# Predictions of a model fitted to DFT

Calculations on amorphous Zn59Ge31Sn10 oxide with ML-r2SCAN meta-GGA (remark: a learned potential made the glass) yield a static dielectric constant of 12.
Calculations on Ag(111) bonded to MoC(10−10) with ML-r2SCAN+rVV10 (remark: this method failed a lab check) yield a work of separation of 2.4 J/m².
Calculations on Zn2Tb [Cmcm] with ML-r2SCAN meta-GGA yield a shear modulus of 37 GPa.
Calculations on Si0.63Al0.27Zr0.1O0.27N1.07 glass with ML-r2SCAN with HSE06's shift (remark: a learned potential made the glass; this method failed a lab check) yield an estimated Tauc gap of 3.7 eV.
With ML-r2SCAN meta-GGA, we obtain for Sr3Pd2Hf3 [Cmcm] a plasma frequency of 2.1 eV.
Calculations on C18H14BrNO2S [P-1] with ML-r2SCAN+rVV10 yield a hole mass of 10 m_e.
Calculations on KAcTe2 [P63/mmc] with ML-HSE06 hybrid DFT yield an estimated band gap of 2.5 eV.
Calculations on In4Y2AcCl [Amm2] with ML-r2SCAN meta-GGA yield a bulk modulus of 56 GPa.
With ML-r2SCAN with HSE06 band edges, we obtain for CaGe on AlGaN2(10-10) (remark: this method failed a lab check) an electron barrier of 1.6 eV.
With ML-r2SCAN+rVV10, we obtain for ordered InSb0.5P0.5 [P2_12_12_1] a shear modulus of 26 GPa.
With ML-r2SCAN+rVV10 with HSE06 band edges, we obtain for the ML SnSe/Al(110) interface (remark: this method failed a lab check) an electron barrier of 0.6 eV.
Calculations on Rh and Sc on each other's sites in ScRhO2F2 [P-4m2] (charge: 0) with ML-r2SCAN meta-GGA yield an energy to exchange two nearby atoms of 0.9 eV.
Calculations on fcc Al(100) deposited on trigonal Mg3Nb6O11(11-20) with ML-r2SCAN+rVV10 with HSE06 band edges (remark: this method failed a lab check) yield an electron barrier of 0.4 eV.
Calculations on Y41Te41S18 glass with ML-r2SCAN+rVV10 (remark: a learned potential made the glass) yield a formation energy of -1.4 eV/atom.
Calculations on Sr2PtF8 [P2_1/c] with ML-r2SCAN meta-GGA yield a formation energy of -3.0 eV/atom.
Calculations on hexagonal InGaO3(11-20) with a cubic AgBr(100) overlayer with ML-r2SCAN+rVV10 with HSE06 band edges yield a valence offset (film less substrate) of 1.6 eV.